Surrogate-model predictions

Within ML-predicted r2SCAN+rVV10, Ca(001) on MoO2(100) (tugarinovite structure) (remark: this method has passed no lab check, and failed one on pairs that react) is found to have an interface separation energy of 2.44 J/m2.

Within ML-predicted r2SCAN+rVV10, P4/mmm NbIr(110) on Fd-3m YPt2(110) is found to have a work of separation per unit area of 4.04 J/m2.

Within ML-predicted r2SCAN+rVV10, SrSn(001) [Cmcm]/LaPd3(111) [Pm-3m] is found to have a work of separation per unit area of 1.52 J/m2.

Within ML-predicted r2SCAN+rVV10, BaZrN2(001) [P4/nmm]/ScAlO3(100) [Pnma] is found to have a work of separation per unit area of 0.99 J/m2.

HfH2(101) [I4/mmm]/Ag3Sn(001) [Pmmn] was studied in ML-predicted r2SCAN+rVV10, where its work of separation per unit area equals 1.74 J/m2.

Within ML-predicted r2SCAN+rVV10, TmAu(110) [Pm-3m]/YPt3(111) [Pm-3m] is found to have a work of separation per unit area of 3.34 J/m2.

Within ML-predicted r2SCAN+rVV10, Pd(110) [Fm-3m]/PbS(100) [Fm-3m] (remark: this method failed a lab check: work of separation) is found to have a work of separation per unit area of 1.99 J/m2.

Hf(10-11) [P63/mmc]/Sn(101) [I41/amd] was studied in ML-predicted r2SCAN+rVV10, where its work of separation per unit area equals 3.06 J/m2.

Within ML-predicted r2SCAN+rVV10, LaCd(110) [Pm-3m]/ZrSiS(001) [P4/nmm] is found to have a work of separation per unit area of 1.43 J/m2.

Within ML-predicted r2SCAN+rVV10, La(100) [Fm-3m]/HfO2(101) [P42/nmc] (remark: this method failed a lab check: work of separation) is found to have a work of separation per unit area of 1.62 J/m2.

PbTiO3(100) [Pm-3m]/BN(0001) [P63/mmc] was studied in ML-predicted r2SCAN+rVV10, where its work of separation per unit area equals 0.44 J/m2.

Within ML-predicted r2SCAN+rVV10, Sr2NBr(0001) [R-3m]/TeO2(110) [P41212] is found to have a work of separation per unit area of 0.65 J/m2.

Within ML-predicted r2SCAN+rVV10, Fm-3m Au(110) on R-3m SrCN2(01-12) (remark: this method failed a lab check: work of separation) is found to have a work of separation per unit area of 0.9 J/m2.

I4/mmm In(101) on Fm-3m PtSn2(111) was studied in ML-predicted r2SCAN+rVV10, where its work of separation per unit area equals 1.04 J/m2.

SrZn2P2(10-11) [P-3m1]/AgCuS(001) [Cmcm] was studied in ML-predicted r2SCAN+rVV10, where its work of separation per unit area equals 0.88 J/m2.

Ba2OTe(001) [P4/nmm]/Bi2Se3(0001) [R-3m] was studied in ML-predicted r2SCAN+rVV10, where its work of separation per unit area equals 0.37 J/m2.